Machine-learning estimates.

[ML-r2SCAN] hexagonal Co1 Fe3 U2 (space group P6₃/mmc): interband ε2 (2 eV) = 32.8
[ML-r²SCAN+rVV10] trigonal Al2 Li3 O4 (space group P3̄m1): interband ε2 (2 eV) = 0.461
[ML-r2SCAN] rhombohedral Ag2 Mg2 Pd15 (space group R3̄m): interband ε2 (2 eV) = 16.5
[ML-r2SCAN] rhombohedral Ca1 Ga1 Ge2 Pd4 (space group R3̄m): interband ε2 (2 eV) = 11.0
[ML-r²SCAN+rVV10] ZrVBi4 (space group I422): interband ε2 (2 eV) = 30.1
[ML-r2SCAN] orthorhombic Mo5 Sb1 W6 (space group Immm): interband ε2 (2 eV) = 31.7
[ML-r2SCAN] orthorhombic Ir5 Pd6 Ta1 (space group Cmmm): interband ε2 (2 eV) = 29.6
[ML-r2SCAN] trigonal C4 Ge4 La9 Ni13 (space group P3m1): interband ε2 (2 eV) = 18.9
[ML-r2SCAN] Zr8Nb7VSi8 (space group Pc): interband ε2 (2 eV) = 23.0
[ML-r2SCAN] hexagonal Sn4 Ti7 (space group P6₃/mmc): interband ε2 (2 eV) = 18.5
[ML-r2SCAN] La8Al2Ni4Rh5Au5 (space group Pmma): interband ε2 (2 eV) = 20.0
[ML-r2SCAN] LaZn2Cu10B4Ru2 (space group I4mm): interband ε2 (2 eV) = 20.4
[ML-r2SCAN] tetragonal Au1 Zn5 Zr1 (space group P4/mmm): interband ε2 (2 eV) = 16.2
[ML-r²SCAN+rVV10] orthorhombic As4 Ba3 Pt1 (space group Immm): interband ε2 (2 eV) = 9.4
[ML-r2SCAN] BaGaSn (space group P3m1): interband ε2 (2 eV) = 13.4
[ML-r2SCAN] orthorhombic Al1 Cr2 Ru1 (space group Pmma): interband ε2 (2 eV) = 27.2
[ML-r2SCAN] tetragonal Mg1 Mn2 Sn2 Zn1 (space group P4mm): interband ε2 (2 eV) = 23.8
[ML-r2SCAN] monoclinic Ga3 Ni7 Pd1 Rh4 Zn3 Zr3 (space group P2/m): interband ε2 (2 eV) = 23.4
[ML-r2SCAN] orthorhombic As1 Bi4 Sn5 (space group Immm): interband ε2 (2 eV) = 20.6
[ML-r2SCAN] tetragonal Al1 Fe9 (space group P4/mmm): interband ε2 (2 eV) = 18.7
[ML-r2SCAN] Ti3Au2Al (space group P4/mmm): interband ε2 (2 eV) = 16.9
[ML-r2SCAN] orthorhombic Ag6 Ga1 Hf5 (space group Immm): interband ε2 (2 eV) = 17.2
[ML-r2SCAN] orthorhombic Ni1 Rh1 Sr2 (space group Amm2): interband ε2 (2 eV) = 13.6
[ML-r2SCAN] YPd5Al3 (space group Cmcm): interband ε2 (2 eV) = 13.3
[ML-r2SCAN] hexagonal La4 Pt1 Rh1 Sn2 (space group P6̄m2): interband ε2 (2 eV) = 14.6
[ML-r2SCAN] rhombohedral Au4 Cu1 Y1 Zn2 (space group R3̄m): interband ε2 (2 eV) = 12.3
[ML-r2SCAN] monoclinic Hf1 Ir2 (space group C2/m): interband ε2 (2 eV) = 23.9
[ML-r2SCAN] orthorhombic Ga1 Ir2 Mn2 Rh1 Y3 (space group Amm2): interband ε2 (2 eV) = 19.6
[ML-r2SCAN] Sr2V3Zn3C4 (space group P4/mmm): interband ε2 (2 eV) = 13.4
[ML-r2SCAN] rhombohedral Mg1 Ni5 Sn5 Zr4 (space group R3m): interband ε2 (2 eV) = 18.8
[ML-r2SCAN] tetragonal Ca1 La2 Pd9 (space group P4/mmm): interband ε2 (2 eV) = 17.2
[ML-r2SCAN] orthorhombic Ag1 Cu1 La3 (space group Cmcm): interband ε2 (2 eV) = 16.6